Surrogate-model predictions for known or invented materials:

ML-DFT (r2SCAN) predicts that a dilute solid solution of lanthanum in face-centered cubic Ni has a solution energy relative to the elemental solute of 2.21 eV.
ML-DFT (r2SCAN) gives a neutral O vacancy in Rh(WO3)2 (P21/c) (O-rich) an E_f of 4.58 eV.
ML-r2SCAN+D3 predicts that amorphous Si12Ge8Se80 (remark: a learned potential made the glass) has a formation energy of -0.15 eV/atom.
ML-hybrid DFT (HSE06) gives Ca₂ZnN₂ (C2/m, no. 12) an electronic dielectric constant of 5.47.
ML-DFT (r2SCAN) predicts that a (11-20)-oriented Li₂ZnSeS surface (R3m, no. 160) has an E_surf of 0.46 J m-2.
ML-r2SCAN with HSE06 band edges gives Al substituting for Si (AlSi) in La₂Si₂O₇ (P-1, no. 2) (remark: further charges may be stable) a transition level ε(0/1-) measured from the VBM of 1.26 eV.
ML-r2SCAN+rVV10 predicts that CdIn₂H₅C₆Br₅ (P3m1, no. 156) has a formation energy from the elements of -0.49 eV/atom.
ML-DFT (r2SCAN) gives RbLiPdF5 (C2/c) a hole eff. mass of 1.94 mₑ.
ML-r2SCAN+D4 predicts that HfSnTe₄ (Cmc2₁, no. 36) has an average lattice thermal conductivity κL at 300 K without isotope scattering (Boltzmann transport equation, r2SCAN) of 2.45 W m-1 K-1.
an ML model of the study of adsorption in HSE06+D4 (starting from r2SCAN's structures) predicts that the (131) surface of ScNiCu (Cmcm) has an E_ads of CH₃ (HSE06+D4) of 0.03 eV.
an ML model of a dielectric-dependent hybrid with spin–orbit coupling gives SrZr0.5Ti0.5O3/LaGa0.5Sc0.5O3 on AgNbO3(001) (remark: this method failed a lab check) a valence-band offset (first layer minus the second layer) of -0.14 eV.
ML-DFT (r2SCAN) predicts that Rh₃In₃Sn (R-3m, no. 166) has a room-temperature resistivity of 18.1 uOhm cm.